ML-DFT-r2SCAN gives the (100) surface of ordered GeTe0.5Se0.5 [P2_1/m, #11] a valence band maximum below the vacuum level of 4.6 eV.

ML-r2SCAN+U gives the (100) surface of Li2Pb2Si2O7 [Ama2, #40] a valence band maximum below the vacuum level of 5.9 eV.

ML-DFT-r2SCAN gives the (101) surface of AgAsRu4Se3S7 [Cc, #9] a valence band maximum below the vacuum level of 5.0 eV.

ML-DFT-r2SCAN gives the (100) surface of In4Al2S9 [Cmc2_1, #36] a valence band maximum below the vacuum level of 6.6 eV.

ML-r2SCAN+rVV10 gives the (10-17) surface of YInSe3 [R3m, #160] a valence band maximum below the vacuum level of 5.7 eV.

ML-r2SCAN+rVV10 gives the (010) surface of LaTh2Sb3Te [Cc, #9] a valence band maximum below the vacuum level of 4.3 eV.

ML-DFT-r2SCAN gives the (100) surface of La3Tl3Ni2O10 [P2_1, #4] a valence band maximum below the vacuum level of 4.8 eV.

ML-DFT-r2SCAN gives the (100) surface of TlSeF [P21/c] a valence band maximum below the vacuum level of 5.3 eV.

ML-r2SCAN+rVV10 predicts that the (100) surface of Ca2TeS4 [I4/m] has a valence band maximum below the vacuum level of 5.5 eV.

ML-DFT-r2SCAN predicts that the (001) surface of Sr3Ce2HfP6 [C2/m, #12] has a valence band maximum below the vacuum level of 2.4 eV.

ML-DFT-r2SCAN gives the (001) surface of kusachiite (copper bismuth oxide) a valence band maximum below the vacuum level of 4.7 eV.

ML-DFT-r2SCAN predicts that the (11-20) surface of MgSiRh2F10 [P6_322, #182] has a valence band maximum below the vacuum level of 7.0 eV.